# Learned estimates of DFT results for real and hypothetical materials

ML-hybrid DFT (HSE06) run on tetragonal Zn2SnTe4 [I-4], point defect Al_Zn (remark: further charges may be stable) finished: donor level (+1/0) above E_v = 1.1 eV